Surrogate-model predictions for known or invented materials (not calculations).

We ran ML-r²SCAN+U on a learned potential's paths on Ag migration by the interstitial mechanism in AgCoPaSe4 (Imma) (charge: 1, path: the easiest) and found that its E_m is 0.1 eV.
When diffusion of interstitial O in Sr3Ge2O7 (Cmcm) (path: the easiest) is calculated with ML-HSE06 on a learned potential's paths, the E_m is 0.9 eV.
When Zn vacancy (V_Zn) diffusion in ZnBe2S3 (P-1) (ion charge: 2, path: the easiest) is calculated with ML-r²SCAN+rVV10 on a learned potential's paths, the E_m is 1.1 eV.
When Bi vacancy (V_Bi) diffusion in Bi2EuCa2 (P-3m1) (ion charge: -3, path: the easiest) is calculated with ML-HSE06 on a learned potential's paths, the E_m is 1.5 eV.
When V migration by the vacancy mechanism in Hf2V2Rh (P63) (path: the easiest) is calculated with ML-r²SCAN on a learned potential's paths, the E_m is 0.9 eV.
We ran ML-r²SCAN on a learned potential's paths on Ca vacancy (V_Ca) diffusion in Cu2CaO6 (P-31m) (ion charge: 2, path: the easiest) and found that its E_m is 1.9 eV.
We ran ML-HSE06 on a learned potential's paths on O vacancy (V_O) diffusion in neodymium digermanate (Nd2Ge2O7) (Fd-3m) (ion charge: -2, path: the easiest) and found that its E_m is 0.7 eV.
We ran ML-r²SCAN+rVV10 on a learned potential's paths on diffusion of interstitial O in BiRa3O (Pm-3m) (path: the easiest) and found that its E_m is 0.6 eV.
When Si vacancy (V_Si) diffusion in Zr4GeSi3 (P21/m) (path: the easiest) is calculated with ML-r²SCAN on a learned potential's paths, the E_m is 1.1 eV.
We ran ML-HSE06 on a learned potential's paths on Cs migration by the vacancy mechanism in CsUO2(NO3)3 (C2/c) (charge: 1, path: the easiest) and found that its E_m is 1.0 eV.
When O vacancy (V_O) diffusion in Ra3B4Te3Pd3O24 (P312) (ion charge: -2, path: the easiest) is calculated with ML-r²SCAN on a learned potential's paths, the E_m is 1.3 eV.
We ran ML-HSE06 on a learned potential's paths on Cu migration by the vacancy mechanism in Cu3C (Pm-3m) (charge: 1, path: the easiest) and found that its E_m is 0.6 eV.
We ran ML-HSE06 on a learned potential's paths on diffusion of interstitial Li in AlMg2LiSe4 (I-42m) (ion charge: 1, path: the easiest) and found that its E_m is 0.5 eV.
We ran ML-r²SCAN+rVV10 on a learned potential's paths on Te vacancy (V_Te) diffusion in P5As2Te8 (P-3m1) (path: the easiest) and found that its E_m is 1.0 eV.
When Ca vacancy (V_Ca) diffusion in AlFe2YCa2O7 (Ima2) (ion charge: 2, path: the easiest) is calculated with ML-r²SCAN+U on a learned potential's paths, the E_m is 1.0 eV.
We ran ML-r²SCAN on a learned potential's paths on diffusion of interstitial Sn in Sn4AlGaK2 (P21) (path: the easiest) and found that its E_m is 0.3 eV.
We ran ML-HSE06 on a learned potential's paths on S vacancy (V_S) diffusion in Bi3ScS6 (R-3m) (ion charge: -2, path: the easiest) and found that its E_m is 1.0 eV.
When Rb migration by the interstitial mechanism in Rb2KCu3P2 (R-3m) (charge: 2, path: the easiest) is calculated with ML-HSE06 on a learned potential's paths, the E_m is 0.2 eV.
When O migration by the vacancy mechanism in TlAc3O6 (Cmc21) (charge: -2, path: the easiest) is calculated with ML-r²SCAN on a learned potential's paths, the E_m is 0.7 eV.
We ran ML-HSE06 on a learned potential's paths on O vacancy (V_O) diffusion in MoTiLu2O7 (P1) (ion charge: -2, path: the easiest) and found that its E_m is 0.7 eV.
We ran ML-HSE06 on a learned potential's paths on diffusion of interstitial Rb in ErRbS2 (P63/mmc) (ion charge: 1, path: the easiest) and found that its E_m is 0.3 eV.
We ran ML-r²SCAN on a learned potential's paths on W vacancy (V_W) diffusion in WBa2O2N2 (P21/c) (ion charge: 1, path: the easiest) and found that its E_m is 2.5 eV.
When Cd vacancy (V_Cd) diffusion in Cd8Tl4Np2Te13S (P21) (ion charge: 2, path: the easiest) is calculated with ML-HSE06 on a learned potential's paths, the E_m is 0.8 eV.
When Sr vacancy (V_Sr) diffusion in Pt2InSr8 (C2/m) (path: the easiest) is calculated with ML-r²SCAN+rVV10 on a learned potential's paths, the E_m is 0.4 eV.
We ran ML-HSE06 on a learned potential's paths on Ba vacancy (V_Ba) diffusion in GaAu3BaS4 (C2/c) (ion charge: 2, path: the easiest) and found that its E_m is 1.5 eV.
When Ca vacancy (V_Ca) diffusion in PbCa2Se3 (Immm) (ion charge: 1, path: the easiest) is calculated with ML-HSE06 on a learned potential's paths, the E_m is 1.5 eV.
When diffusion of interstitial Pd in GaZn6PdBa2 (R-3m) (path: the easiest) is calculated with ML-r²SCAN on a learned potential's paths, the E_m is 0.6 eV.
When O vacancy (V_O) diffusion in TaPaO5 (Pbcm) (ion charge: -2, path: the easiest) is calculated with ML-r²SCAN on a learned potential's paths, the E_m is 0.8 eV.
When diffusion of interstitial O in Sn3TiCa6O14 (C2) (path: the easiest) is calculated with ML-HSE06 on a learned potential's paths, the E_m is 1.2 eV.
When Hf vacancy (V_Hf) diffusion in HfY2O5 (P-3m1) (ion charge: 3, path: the easiest) is calculated with ML-HSE06 on a learned potential's paths, the E_m is 2.5 eV.
When Se migration by the vacancy mechanism in Bi2Te2Se (R-3m) (charge: -2, path: the easiest) is calculated with ML-HSE06 on a learned potential's paths, the E_m is 1.5 eV.
When diffusion of interstitial Te in CdCaTe2 (I4/mmm) (path: the easiest) is calculated with ML-HSE06 on a learned potential's paths, the E_m is 0.2 eV.